the (0001) Ga5As4P surface [P63/mmc, #194] was studied in ML-r2SCAN+rVV10, where its work function equals 4.88 eV.
the (112) Be2SeS surface [P-4m2, #115] was studied in ML-r2SCAN+rVV10, where its ionization energy equals 6.45 eV.
Within ML-DFT-r2SCAN, MoGaCuO5 [C2/m, #12] is found to have an estimated band gap of 0.86 eV.
P4132 Nb3Al2C(110)/Pm-3m TiRe(100), fit 3 was studied in ML-r2SCAN+rVV10 (remark: this method failed a lab check), where its work of separation equals 5.50 J/m².
Within ML-DFT-r2SCAN, the (100) MgAgF3 surface [Pnma, #62] (from the bulk band edges) is found to have an ionization energy of 6.92 eV.
Within ML-r2SCAN+rVV10, SnAlInO4 [Pc, #7] is found to have a hole mass of 1.68 m_e.
Na2CdO2 [P21/c] was studied in ML-DFT-r2SCAN, where its estimated band gap equals 1.31 eV.
La2GeI2 (2L) was studied in ML-r2SCAN+rVV10 (remark: this method failed a lab check), where its work of separation equals 0.197 J/m².
the (100) Zn2PdNb surface [C2/m, #12] was studied in ML-DFT-r2SCAN, where its work function equals 4.47 eV.
U11MoO36 [Pmmm] was studied in ML-DFT-HSE06, where its electronic permittivity equals 4.37.
Within ML-r2SCAN with HSE06's shift, a-Si38.7Al2.9O11.7N46.7 (remark: a learned potential made the glass; this method failed a lab check) is found to have an estimated Tauc gap of 4.78 eV.
Within ML-r2SCAN with HSE06 band edges, silicon-site aluminum (Al_Si) in HgAg2SiS4 [I-42m, #121] (under the most favorable growth conditions for the defect) (remark: further charges may be stable) is found to have a formation energy with Fermi level in mid gap of 0.34 eV.
Y(OH)3 [P63/m] was studied in ML-DFT-HSE06, where its electronic permittivity equals 2.97.
C2/c Pd5B2(100) on P212121 BaGeO3(001) was studied in ML-r2SCAN+rVV10 (remark: this method failed a lab check), where its work of separation equals 1.07 J/m².
the (100) SnMg2GeAs4 surface [I-4, #82] was studied in ML-DFT-r2SCAN, where its adsorption energy of H2O by r2SCAN equals -0.93 eV.
Within ML-r2SCAN+rVV10, the (001) MgCl2·H2O surface [Pnma, #62] (from the bulk band edges) is found to have an ionization energy of 7.71 eV.
Ni5SbSe2 [P3m1, #156] was studied in ML-DFT-HSE06, where its estimated band gap equals 0.00 eV.
I4/mmm WSi2(001) on P6/mmm TaB2(10-11) was studied in ML-r2SCAN+rVV10 (remark: this method failed a lab check), where its work of separation equals 2.97 J/m².
amorphous Sn$_{0.52}$Si$_{0.25}$Zn$_{0.23}$O$_x$ was studied in ML-r2SCAN with HSE06's shift (remark: a learned potential made the glass; this method failed a lab check), where its estimated Tauc gap equals 2.86 eV.
Rh(001) on YTaO4(010) (M′-fergusonite structure) was studied in ML-r2SCAN+rVV10 with HSE06 band edges, where its electron barrier equals 1.57 eV.
CdSe/Al0.1875Ga0.8125As0.5625Sb0.4375 on ZnTe(110) was studied in ML-HSE06 + spin-orbit coupling (remark: this method failed a lab check), where its hole barrier from the first layer into the second equals -1.21 eV.
Within ML-DFT-r2SCAN, Al3Ti8Ca6 [P3m1, #156] is found to have a shear modulus of 26.2 GPa.
Within ML-DFT-HSE06, amorphous Al67Sc33 oxide (remark: a learned potential made the glass) is found to have an estimated gap with tail states of 5.31 eV.
the (11-21) IrAg5 surface [P-62m, #189] was studied in ML-DFT-r2SCAN, where its surface energy equals 1.10 J/m2.